| compound | symmetry | system | theory | remark | E_form (EF at midgap) [eV] |
|---|---|---|---|---|---|
| boron monoarsenide | #186 | Ru dopant on a B site (Ru_B), optimal growth conditions for forming the defect | ML-r2SCAN with HSE06 band edges | further charges may be stable | 3.4 |
| NaP3O8 | #1 | S dopant on a P site (S_P), optimal growth conditions for forming the defect | ML-r2SCAN with HSE06 band edges | further charges may be stable | 2.1 |